Formula & Symmetry & Theory & Result \\
\hline
orthorhombic La4Y5As2ClO16 & P2_12_12_1 & ML-r²SCAN & electron polaron mass 7.5 m_e \\
monoclinic Sr2Ag2Si & C2/c & ML-r²SCAN & Poisson ratio 0.310 \\
orthorhombic NbNiRuCu & Pmmm & ML-r²SCAN & interband ε2 (1.25 eV) 48.4 \\
trigonal BiHfS2 & P3 & ML-r²SCAN & wavelength (dip in reflectance) 564 nm \\